The following values are all machine-learning estimates of the named functional's results, rather than calculations or measurements. Some random noise has been added.

With the ML-r2SCAN functional, the interface segregation energy (referenced to the dopant inside the semiconductor, negative if the best interface site attracts it) for an interstitial H atom where Pt2Si meets Si(110) (remark: an idealized interface) works out to -0.78 eV.
Modelling germanium containing an interstitial Ni atom attached to the vacancy-dopant cluster Bi2V with ML-HSE06, one finds that the sequential binding energy (energy with which the preformed neutral cluster holds one further neutral interstitial) is about 1.8 eV.
The short answer is that the ML-HSE06 defect-pair binding energy for Sb substituting for Ge paired with one Pt atom in place of a host Ge atom at nearest-neighbour distance in SiGe (remark: all defects neutral) is 1.3 eV.
Our ML-r2SCAN estimate of the segregation energy per atom (most stable interface position minus a position inside the semiconductor) for an extra Cu atom between lattice sites at the interface that Si(001) forms with BaGe (remark: an idealized interface) is about -1.0 eV.
At the ML-r2SCAN level, the minimum segregation energy (interface minus semiconductor interior, at the most favourable site) for a single Ti interstitial at the boundary between Si(001) and a film of WB (remark: an idealized interface) is -2.56 eV.
We report the ML-r2SCAN+rVV10 film-substrate work of separation (including relaxation, with the impurity remaining on the surface where it is more stable) for the In(101)/MoC(10-11) (tungsten carbide structure) interface with O at 2/3 monolayer coverage (remark: this method has passed no lab check, and failed one on pairs that react) as 1.39 J/m2.
The entry for PtGe on Si(111) with S on a host lattice site at the interface (remark: an idealized interface) records the ML-r2SCAN segregation energy (final minus initial energy as the dopant leaves the semiconductor interior for the best interface site) as about -1.87 eV.
ML-r2SCAN+rVV10 puts the work of separation for the Pt(001)/SiO2(101) (α-cristobalite structure) boundary decorated with 8.2 atoms/nm² of Mg (remark: this method failed a lab check: a work of adhesion's change between two substrates) at 0.88 J/m².
Applied to a single C interstitial attached to a single Se2V defect in Ge, ML-HSE06 gives the capture energy (drop in energy on adding one neutral interstitial to the neutral cluster) as about 1.9 eV.
Method: ML-r2SCAN+rVV10; property: work of adhesion (energy per area to part the interface into relaxed surfaces, leaving the impurity where the energy is lower); structure: the Mo(110)/Mo-ended Mo2B(001) (CuAl2 structure) interface after the addition of B at 0.56 monolayer coverage (remark: this method has passed no lab check, and failed one on pairs that react); value: 5.5 J/m².
If ML-HSE06 is used for the 1NN complex of one Pt atom in an interstitial position with a single Na interstitial in SiC (P63mc) (remark: all defects neutral), the resulting pair binding energy is 2.48 eV.
